1. monoclinic In2Se5 (space group C2/m), Ga_Se defect: an ML model of the study of a defect (r²SCAN+rVV10, against HSE06's band edges) (remark: further charges may be stable) energy of formation of the defect with the Fermi energy at the gap centre, in the growth limit that favours it 1.41 eV
2. Cu3TaO4 (space group I-4), Mg on Cu's site, in the growth that favours it most: ML-r²SCAN with HSE06 band edges (remark: further charges may be stable) E_form (EF at midgap) 1.70 eV
3. tetragonal Ra2TiSi2O8 (space group P4bm), Ti_Si defect, in the growth that favours it most: ML-r²SCAN with HSE06 band edges (remark: further charges may be stable) E_form (EF at midgap) 0.83 eV
4. tetragonal Ge2SiO6 (space group P-42_1m), Si_i defect, in the growth that favours it most: ML-r²SCAN with HSE06 band edges (remark: further charges may be stable) E_form (EF at midgap) 4.29 eV
5. orthorhombic TiO(SO4) (space group Pna2_1), O_Ti defect, in the growth that favours it most: ML-r²SCAN with HSE06 band edges (remark: further charges may be stable) E_form (EF at midgap) 5.54 eV
6. triclinic Sr2Ca3TiN4F2 (space group P1), Na_i defect, in the growth that favours it most: ML-r²SCAN with HSE06 band edges (remark: further charges may be stable) E_form (EF at midgap) 1.38 eV
7. monoclinic Li3Mg2NpS6 (space group C2/m), Ni_Li defect: an ML model of the study of a defect (r²SCAN, against HSE06's band edges) (remark: further charges may be stable) energy of formation of the defect with the Fermi energy at the gap centre, in the growth limit that favours it 0.37 eV
8. monoclinic Ca2AlGeSiN5 (space group Cc), B_Si defect: an ML model of the study of a defect (r²SCAN, against HSE06's band edges, with one trapped carrier's self-interaction removed) (remark: further charges may be stable) energy of formation of the defect with the Fermi energy at the gap centre, in the growth limit that favours it 1.47 eV
9. trigonal Ag2GaAlO4 (space group P-3m1), V_Al defect, in the growth that favours it most: ML-r²SCAN with HSE06 band edges (remark: further charges may be stable) E_form (EF at midgap) 5.05 eV
10. monoclinic Tm2S3 (space group P2_1/m), Cd_Tm defect: an ML model of the study of a defect (r²SCAN, against HSE06's band edges, with one trapped carrier's self-interaction removed) (remark: further charges may be stable) energy of formation of the defect with the Fermi energy at the gap centre, in the growth limit that favours it 0.64 eV
11. orthorhombic SrV2O6 (space group C222), v_Sr defect, in the growth that favours it most: ML-r²SCAN with HSE06 band edges (remark: further charges may be stable) E_form (EF at midgap) 2.83 eV
12. tetragonal ZnCd4S5 (space group I-4), V_Cd defect, in the growth that favours it most: ML-r²SCAN+rVV10 with HSE06 band edges (remark: further charges may be stable) E_form (EF at midgap) 2.09 eV
13. monoclinic InGaS3 (space group Cc), V_S defect, in the growth that favours it most: ML-r²SCAN+rVV10 with HSE06 band edges (remark: further charges may be stable) E_form (EF at midgap) 0.82 eV
14. monoclinic MgGeAsP (space group Cc), V_Mg defect, in the growth that favours it most: ML-r²SCAN with HSE06 band edges (remark: further charges may be stable) E_form (EF at midgap) 1.99 eV
15. orthorhombic MoO3 (space group Pbcm), Cr_Mo defect: an ML model of the study of a defect (r²SCAN, against HSE06's band edges) (remark: further charges may be stable) energy of formation of the defect with the Fermi energy at the gap centre, in the growth limit that favours it 1.78 eV
16. rhombohedral SiP (space group R3m), V_Si defect, in the growth that favours it most: ML-r²SCAN with HSE06 band edges (remark: further charges may be stable) E_form (EF at midgap) 2.30 eV